V5Se6 (space group P-31m), (11-20) surface
functional: ML-DFT (r2SCAN)
valence band maximum below the vacuum level: 5.04 eV

Au3AsS3 (space group R3c), Ru dopant on an As site (Ru(As)), growth conditions most conducive to defect formation
functional: ML-r2SCAN+rVV10 with HSE06 band edges
remark: further charges may be stable
defect formation energy E^f for a mid-gap Fermi level: 2.33 eV

Li2Cu33SiGe9 (space group R-3m)
functional: ML-DFT (r2SCAN)
shear modulus G: 43.4 GPa

Cs2KFe4F12 (space group R3)
functional: ML-r2SCAN+U and HSE06
high-frequency dielectric constant: 2.39

Rb6Ga6Ir3RuPt3Au3 (space group R-3)
functional: ML-DFT (r2SCAN)
bulk modulus B: 39.2 GPa

crystalline Mn3Si gate electrode on ZrO2
functional: ML-DFT (r2SCAN)
remark: a learned potential made the glass
unrelaxed interfacial separation energy per unit area: 2.38 J/m^2

HgZn3Se4 (space group Pmn21), I on Se's site
functional: an ML model of the study of a defect (r2SCAN+rVV10, against HSE06's band edges)
remark: further charges may be stable
defect formation enthalpy at mid-gap E_F under the growth conditions most favourable to the defect: 0.87 eV

tetragonal CdSiAs2(110) with a cubic ScPdSb(110) overlayer
functional: ML-r2SCAN+rVV10
remark: this method failed a lab check
work of separation W_sep: 1.37 J/m^2

cubic NdPdBi(110)/trigonal CdAs2O6(10-12) interface, coincidence cell 2
functional: ML-r2SCAN+rVV10 with HSE06 band edges
remark: 4f levels left out
valence-band offset (film minus the substrate): 4.12 eV

Ni3Se4 (space group P2/m)
functional: ML-DFT (r2SCAN)
formation enthalpy: -0.31 eV/atom

non-crystalline Hf0.73Zr0.21La0.06O1.2N0.51
functional: ML-DFT (r2SCAN)
remark: a learned potential made the glass
static dielectric constant: 24.2

Ra3U3Sb6Mo3As7 (space group P4/mmm)
functional: ML-r2SCAN+rVV10
formation enthalpy: -0.71 eV/atom